Surrogate-model predictions

Re(0001) deposited on Al₂SiO₅(101) was studied in estimated r²SCAN+rVV10 (remark: this method failed a lab check: a work of adhesion's change between two substrates), where its work of interfacial separation per unit area equals 1.05 J/m2. Within estimated r²SCAN+rVV10, TiIr₃(100) [Pm3̄m] with a PdGa(100) [P2₁3] overlayer is found to have an interface separation energy of 3.69 J/m2. CsICl₂(101̄1) [R3̄m] with a CdTe(110) [F4̄3m] overlayer was studied in estimated r²SCAN+rVV10, where its interface separation energy equals 0.45 J/m2. SrSnO₃(010) [Pnma] with an Ir(111) [Fm3̄m] overlayer was studied in estimated r²SCAN+rVV10 (remark: this method failed a lab check: work of separation), where its interface separation energy equals 2.14 J/m2. HfN(100) [Fm3̄m] with an Ag₂F(101̄0) [P3̄m1] overlayer was studied in estimated r²SCAN+rVV10, where its interface separation energy equals 2.74 J/m2. Within estimated r²SCAN+rVV10, Pnna GeAsSe(001) on R-3m BaNiF6(10-10) is found to have an interface separation energy of 0.26 J/m2. HfSiS(001) [P4/nmm] with a Lu(101̄0) [P6₃/mmc] overlayer was studied in estimated r²SCAN+rVV10, where its interface separation energy equals 1.92 J/m2. Within estimated r²SCAN+rVV10, Im-3m Cr(110) on P6422 TaSi2(0001) is found to have an interface separation energy of 4.47 J/m2.